All values below are estimates from a machine-learned model of what the named method would give, not calculations or measurements. Some random noise has been added.

Estimated HSE06 | the vanadium interstitial as a nearest neighbour of one Ti atom in an interstitial position in Ge (Fd-3m) | defect binding energy (pair and separate parts all uncharged, positive means bound) | 1.33 eV
For Sc on the Ge sublattice immediately neighbouring one Zr atom in an interstitial position in SiGe, ordered as zinc blende (the real alloy is random) (remark: all defects neutral), the estimated HSE06 binding energy is 2.1 eV.
Using estimated HSE06, we find that the neutral-state binding energy for the nearest-neighbour configuration of Ru at a site normally held by Si and Ge substituting for Si in Si is -0.2 eV.
Estimated HSE06 predicts the total cluster binding energy for a complex of one vacancy and two Ga and one Te on adjoining lattice sites in Si (Fd-3m) (remark: all defects neutral) to be 5.8 eV.
For the pair dissociation energy (energy needed to split the neutral pair into isolated neutral defects) of silicon with interstitial Zr sitting right next to interstitial Ru, estimated HSE06 yields about 1.3 eV.
Estimated HSE06 binding energy (drop in energy from two distant neutral defects to one neutral pair) for a single Pt atom replacing Si in the first coordination shell of Sc substituting for Ge in SiGe, ordered as zinc blende (the real alloy is random): about 2.1 eV.
Note that the estimated HSE06 cluster binding energy (isolated neutral vacancy and dopants minus the neutral cluster) for a monovacancy with one Bi and one C substituted in its first shell in Ge is 1.81 eV.
For a vacancy decorated with one Zn and two Sn on adjacent substitutional sites in germanium, the total binding energy (neutral cluster relative to all its separate neutral parts, positive if bound) expected from estimated HSE06 is 2.18 eV.
The short answer is that the estimated HSE06 pair dissociation energy (energy needed to split the neutral pair into isolated neutral defects) for a defect pair in SiGe, ordered as zinc blende (the real alloy is random) with an extra O atom between lattice sites next to substitutional Nb on the Ge site is 1.9 eV.
At the estimated HSE06 level, the neutral-pair binding energy (positive when the pair is more stable than its separate neutral parts) for an interstitial O atom next to one O atom in an interstitial position in SiGe, ordered as zinc blende (the real alloy is random) is about 0.8 eV.
